These calculated values have been blurred a little, so none is exact

Formula	Symmetry	Case	Functional	Remark	Result
beta-Si3N4	P63/m	C_Si substitution paired with substitutional oxygen on the nitrogen sublattice	approximate HSE06	-	binding energy (positive if they attract) (C_Si(0) + O_N(+1) → C_Si–O_N(+1)) 2.3 eV
CuAu-type InGaAs2	-	C_As-Te_As pair, an ordered alloy	approximate HSE06	-	defect-pair binding energy for C_As(-1) + Te_As(+1) → C_As–Te_As(0) 0.13 eV
zinc-blende GaAs	F-43m	boron at a gallium site next to indium in place of one gallium atom	approximate HSE06	-	binding energy of the complex formed via B_Ga(0) + In_Ga(0) → B_Ga–In_Ga(0) 0.22 eV
Hf0.5Zr0.5O2 in hafnia's polar orthorhombic form, with Hf and Zr in alternate (001) planes	-	complex of Sc at a site normally held by Hf and substitutional Ti on the Hf site at nearest-neighbour separation	approximate HSE06	the host may rearrange around Sc_Hf–Ti_Hf(+1)	transition level above valence band (+1/0) 0.07 eV
2H-AlN	-	complex of substitutional B on the Al sublattice and Si substituting for Al	approximate HSE06	-	pair binding energy at total charge -1 0.9 eV
m-ZrO2	-	Mg replacing a Zr atom paired with substitutional Sr on the Zr sublattice	approximate HSE06	the host may rearrange around Mg_Zr–Sr_Zr(0); the host may rearrange around Mg_Zr–Sr_Zr(-2)	0/-2 level, VBM-referenced 1.17 eV
wurtzite GaN	-	Be at a Ga site next to Li substituting for Ga	approximate HSE06	-	binding energy (positive if they attract) (Fermi level at mid-gap) -0.11 eV
4H-SiC	P63mc	Mg on Si's site next to vanadium (V, which isn't a vacancy) on Si's site	approximate HSE06 hybrid DFT	-	charge-state transition level (−/2−) referenced to the VBM 2.21 eV
bixbyite In2O3	-	nearest-neighbor pair of a fluorine interstitial and germanium at an indium site	approximate HSE06	Ge_In–F_i can rearrange into a lower defect; F_i can rearrange into a lower defect	binding energy (positive if they attract) (Fermi level at mid-gap) 0.46 eV
α-quartz SiO2	-	extra Li atom between lattice sites in the first coordination shell of C occupying one O site	approximate HSE06	-	binding energy associated with C_O(-1) + Li_i(+1) → C_O–Li_i(0) 1.78 eV
ZnS	F-43m	Cr in interstitial configuration [+1], zinc-blende, unpaired electrons: 5	approximate r2SCAN	-	hopping barrier for long-range diffusion (in all three dimensions) 0.52 eV
A-La2O3	-	empty La lattice site next to a single Zr atom replacing La	approximate HSE06	the host may rearrange around Zr_La–v_La(0); a level of Zr_La(0) may be missing; the host may rearrange around v_La(0)	binding energy for all-neutral constituents 4.85 eV